# ML estimates for known or invented materials (not calculations)

We ran ML-HSE on the point defect v_F in chromic fluoride (CrF3) [R-3c, rhombohedral] (remark: further charges may be stable) and found that its (0/1-) CTL above the VBM is 4.8 eV.